{"compound": "BaGeF6(11-20)/SeO2(100) interface", "method": "ML-r²SCAN+rVV10", "remark": "this method failed a lab check", "work per unit area to separate the interface into two free surfaces [J/m^2]": 0.27}
{"compound": "Ni6WO9", "space_group": "No. 148", "method": "ML-HSE06, on the structure from r²SCAN+U", "electronic contribution to the dielectric constant": 4.89}
{"compound": "YPt4Cu6Au2", "space_group": "No. 123", "method": "ML-r2SCAN", "electron-phonon resistivity at 300 K [micro-ohm cm]": 9.1}
{"compound": "TeO2(101)/ZrSiO4(100) interface", "method": "ML-r²SCAN+rVV10", "remark": "this method failed a lab check", "work per unit area to separate the interface into two free surfaces [J/m^2]": 0.77}
{"compound": "Zr5Te8", "space_group": "No. 166", "system": "(0001) surface", "method": "ML-r2SCAN", "E_vac − EF [eV]": 3.66}
{"compound": "BiCrWO6", "space_group": "P-31c", "method": "ML-HSE06", "electronic contribution to the dielectric constant": 5.63}
{"compound": "melt-quenched amorphous (ZnO)0.59(SiO2)0.25(SnO2)0.16", "method": "ML-r²SCAN+rVV10", "remark": "a learned potential made the glass", "E [GPa]": 93}
{"compound": "Nb3V3SnSi", "space_group": "No. 146", "system": "(01-12) surface", "method": "ML-r2SCAN", "surface energy [J/m^2]": 2.24}
{"compound": "Lu8V3ZnSb3Se", "space_group": "No. 65", "method": "ML-r2SCAN", "estimated electronic band gap [eV]": 0.00}
{"compound": "PtAs2(100)/Si(110) heterointerface", "method": "ML-r²SCAN+rVV10 with HSE06 band edges", "valence band offset of PtAs2 with respect to Si [eV]": -0.04}
{"compound": "La4Ni3O10", "space_group": "Cmce", "system": "La and Ni on each other's sites, charge: 0", "method": "ML-r²SCAN+U", "energy required to interchange two atoms on nearby lattice sites [eV]": 4.82}
{"compound": "GaAs1−xPx (x = 0.0625)/MgSe1−xTex (x = 0.3125) heterojunction, (001) orientation, at the in-plane lattice constant of InP", "method": "ML-HSE06 + spin-orbit coupling", "remark": "this method failed a lab check", "conduction band offset of MgSe0.6875Te0.3125 with respect to GaAs0.9375P0.0625 [eV]": 0.83}
{"compound": "BiOCl monolayer contacted by Zr(0001)", "method": "ML-r²SCAN+rVV10", "ideal work of separation (unrelaxed) [J/m^2]": 4.88}
{"compound": "Bi5Ga2", "space_group": "No. 72", "system": "(Ga_Bi + Bi_Ga) defect complex, charge: 0", "method": "ML-r2SCAN", "energy required to interchange two atoms on nearby lattice sites [eV]": 0.52}
{"compound": "Ti9Tl2NiBr21Cl8", "space_group": "No. 2", "method": "ML-r²SCAN+U+rVV10", "conduction-band effective mass [mₑ]": 13.9}
{"compound": "Ge7SiO16", "space_group": "No. 69", "method": "ML-r2SCAN", "electronic contribution to the dielectric constant": 3.91}
{"compound": "Zr3Co on amorphous HfO2", "method": "ML-r2SCAN", "remark": "a learned potential made the glass; this method failed a lab check", "effective gate work function φm,eff [eV]": 3.49}
{"compound": "C10H8B2N4F4", "space_group": "No. 12", "method": "ML-r²SCAN+rVV10", "conduction-band effective mass [mₑ]": 3.0}
{"compound": "AlN/InxGa1−xN (x = 0.125) heterojunction, (0001) orientation, at the in-plane lattice constant of Al0.375Ga0.625N", "method": "ML-HSE06 + spin-orbit coupling", "remark": "this method failed a lab check", "conduction band offset of In0.125Ga0.875N with respect to AlN [eV]": -1.58}
{"compound": "zinc metatitanate (ZnTiO3)", "space_group": "No. 148", "system": "Cl_O defect, growth conditions giving the lowest defect formation energy", "method": "ML-r²SCAN with HSE06 band edges", "remark": "further charges may be stable", "defect formation energy E^f for a mid-gap Fermi level [eV]": 1.09}
{"compound": "Mn2Ga4As2Se13", "space_group": "No. 123", "system": "300 K", "method": "ML-r²SCAN+rVV10", "phonon thermal conductivity of the isotopically pure crystal [W/mK]": 1.91}
{"compound": "melt-quenched amorphous Si0.78La0.14Al0.08O0.793N0.732", "method": "ML-r2SCAN", "remark": "a learned potential made the glass", "static relative permittivity εr": 9.6}
{"compound": "Ca9Sc2USi8P18", "space_group": "C2/m", "method": "ML-r2SCAN", "K0 [GPa]": 70}
{"compound": "GaAs(001) covered by MgEr", "method": "ML-r2SCAN", "energy per unit interface area [J/m^2]": -1.94}
{"compound": "Na2Be2Te9P8", "space_group": "No. 165", "method": "ML-r²SCAN+rVV10", "shear modulus μ [GPa]": 9.5}
{"compound": "Rb2BiI5·F2O", "space_group": "Pnma", "method": "ML-r²SCAN+U", "conduction-band effective mass [mₑ]": 1.08}
{"compound": "YZn on O-terminated diamond(001)", "method": "ML-r2SCAN", "energy per unit interface area [J/m^2]": -6.33}
{"compound": "P63/mmc BN(0001) on Fm-3m Xe(100), fit 3", "method": "ML-r²SCAN+rVV10 with HSE06 band edges", "valence band offset of BN with respect to Xe [eV]": 1.40}
{"compound": "MnCoCN", "space_group": "Pnma", "method": "ML-r2SCAN", "shear modulus μ [GPa]": 69}
{"compound": "SrZrO3/YInO3 on BaSnO3(001)", "method": "an ML model of a dielectric-dependent hybrid + spin-orbit coupling", "remark": "this method failed a lab check", "valence band offset of SrZrO3 with respect to YInO3 [eV]": -0.62}
{"compound": "Ba(110) in contact with CaMoO4(112)", "method": "ML-r²SCAN+rVV10", "remark": "this method failed a lab check", "reversible work per unit area to separate the interface into two free surfaces [J/m^2]": 1.45}
{"compound": "Ge solute in Cu at 500 K", "method": "ML-r2SCAN", "GB segregation free energy [eV]": -0.39}